# Estimates from a network trained on simulations for known or invented materials (not simulated directly)

ML-hybrid DFT (HSE06) run on C₅H₅AuClN₃O₃ (space group P2₁2₁2, no. 18), nitrogen vacancy (remark: further charges may be stable) finished: acceptor level (0/1−) above Ev = 2.5 eV
ML-r2SCAN with HSE06 band edges run on O₂Te (space group P4₁2₁2, no. 92), nitrogen at the tellurium position (remark: further charges may be stable) finished: acceptor level (0/1−) above Ev = 1.3 eV
ML-r2SCAN+rVV10 with HSE06 band edges run on ordered Mg₀.₂₅Hg₀.₂₅Zn₀.₅Se (space group I-42m, no. 121), lithium at the zinc position (remark: further charges may be stable) finished: acceptor level (0/1−) above Ev = 0.2 eV
ML-hybrid DFT (HSE06) run on Ag₂BaMgO₈V₂ (space group P-3, no. 147), molybdenum at the vanadium position (remark: further charges may be stable) finished: acceptor level (0/1−) above Ev = 4.0 eV
ML-r2SCAN with HSE06 band edges run on Mg2Y2O5 (space group C2/m), Mg on Y's site (remark: further charges may be stable) finished: acceptor level (0/1−) above Ev = 1.2 eV
ML-hybrid DFT (HSE06) run on ordered AgInSe₀.₅S₁.₅ (space group C2, no. 5), nitrogen at the sulfur position (remark: further charges may be stable) finished: acceptor level (0/1−) above Ev = 0.5 eV
ML-hybrid DFT (HSE06) run on ordered Ga₀.₅Al₀.₅As (space group R3m, no. 160), europium at the gallium position (remark: further charges may be stable) finished: acceptor level (0/1−) above Ev = 0.9 eV
ML-r2SCAN with HSE06 band edges run on LiO₄RbW (space group P2₁, no. 4), lithium vacancy (remark: further charges may be stable) finished: acceptor level (0/1−) above Ev = 1.8 eV
ML-r2SCAN with HSE06 band edges run on Cr₂GaO₈Rb (space group C2/m, no. 12), phosphorus at the chromium position (remark: further charges may be stable) finished: acceptor level (0/1−) above Ev = 1.6 eV
ML-r2SCAN+rVV10 with HSE06 band edges run on Au₃In₂K₂S₄Se₂ (space group P-1, no. 2), mercury at the indium position (remark: further charges may be stable) finished: acceptor level (0/1−) above Ev = 0.4 eV
ML-r2SCAN+rVV10 with HSE06 band edges run on BaIr4S8 (space group C2/m), S on Ba's site (remark: further charges may be stable) finished: acceptor level (0/1−) above Ev = 0.9 eV
ML-r2SCAN with HSE06 band edges run on Al₂Ca₃N₄ (space group C2/m, no. 12), calcium vacancy (remark: further charges may be stable) finished: acceptor level (0/1−) above Ev = 0.4 eV
ML-r2SCAN+rVV10 with HSE06 band edges run on P (space group P-1), C on P's site (remark: further charges may be stable) finished: acceptor level (0/1−) above Ev = 1.0 eV
ML-r2SCAN with HSE06 band edges run on GaInO₃ (space group R-3, no. 148), magnesium at the indium position (remark: further charges may be stable) finished: acceptor level (0/1−) above Ev = 1.1 eV
ML-hybrid DFT (HSE06) run on Sb₂Te₃ (space group R-3m, no. 166), silicon at the antimony position (remark: further charges may be stable) finished: acceptor level (0/1−) above Ev = 0.0 eV
ML-r2SCAN+rVV10 with HSE06 band edges run on Sn₅SrTe₆ (space group C2/m, no. 12), lithium at the strontium position (remark: further charges may be stable) finished: acceptor level (0/1−) above Ev = 0.0 eV
ML-r2SCAN with HSE06 band edges run on MnP₄ (space group P-1, no. 2), sulfur at the phosphorus position (remark: further charges may be stable) finished: acceptor level (0/1−) above Ev = 1.5 eV
ML-r2SCAN+rVV10 with HSE06 band edges run on BSbTe₄ (space group P-1, no. 2), tellurium vacancy (remark: further charges may be stable) finished: acceptor level (0/1−) above Ev = 0.5 eV
ML-DD-RSH-CAM run on ScOBr (space group Pmmn), Ni on Sc's site (remark: further charges may be stable) finished: acceptor level (0/1−) above Ev = 1.1 eV
ML-r2SCAN with HSE06 band edges run on AlHf₂Pd₂Sb (space group I-42d, no. 122), tellurium at the antimony position (remark: further charges may be stable) finished: acceptor level (0/1−) above Ev = 0.9 eV
ML-r2SCAN+rVV10 with HSE06 band edges run on ZnTe (space group P63mc), Zn on Te's site (remark: further charges may be stable) finished: acceptor level (0/1−) above Ev = 1.3 eV
ML-r2SCAN+rVV10 with HSE06 band edges run on CdMg₂Te₃ (space group Cc, no. 9), lithium at the cadmium position (remark: further charges may be stable) finished: acceptor level (0/1−) above Ev = 0.4 eV
ML-DD-RSH-CAM run on ordered ZnGeAs₁.₅P₀.₅ (space group C2, no. 5), silver at the zinc position (remark: further charges may be stable) finished: acceptor level (0/1−) above Ev = 0.0 eV
ML-r2SCAN+rVV10 with HSE06 band edges run on As₄CsSr₄Y (space group P31m, no. 157), strontium vacancy (remark: further charges may be stable) finished: acceptor level (0/1−) above Ev = 0.4 eV